melt-quenched amorphous Ge–As–Te–Se (41 at.% Ge, 27 at.% As, 23 at.% Te and 9 at.% Se); ML-r2SCAN with HSE06's shift (remark: a learned potential made the glass; this method failed a lab check); predicted Tauc band gap: 0.47 eV
melt-quenched amorphous Si-Nb-O-N (cation ratio Si:Nb = 56:44, N/(N+O) = 0.05); ML-r2SCAN with HSE06's shift (remark: a learned potential made the glass; this method failed a lab check); predicted Tauc band gap: 4.26 eV
melt-quenched amorphous Mg-Zr-O-N (cation ratio Mg:Zr = 59:41, N/(N+O) = 0.32); ML-r2SCAN with HSE06's shift (remark: a learned potential made the glass; this method failed a lab check); predicted Tauc band gap: 3.58 eV
melt-quenched amorphous Bi0.71Nb0.29Ox; ML-r2SCAN with HSE06's shift (remark: a learned potential made the glass; this method failed a lab check); predicted Tauc band gap: 3.49 eV
melt-quenched amorphous Hf0.37Al0.27Ta0.2Zr0.16Ox; ML-r2SCAN with HSE06's shift (remark: a learned potential made the glass; this method failed a lab check); predicted Tauc band gap: 5.01 eV
amorphous Zn66Ta24Pb10 oxide; ML-r2SCAN with HSE06's shift (remark: a learned potential made the glass; this method failed a lab check); predicted Tauc band gap: 3.68 eV
amorphous Hf77Sr15Zr8 oxide; ML-r2SCAN with HSE06's shift (remark: a learned potential made the glass; this method failed a lab check); predicted Tauc band gap: 5.47 eV
melt-quenched amorphous Ti-O-N (N/(N+O) = 0.46); ML-r2SCAN with HSE06's shift (remark: a learned potential made the glass; this method failed a lab check); predicted Tauc band gap: 2.90 eV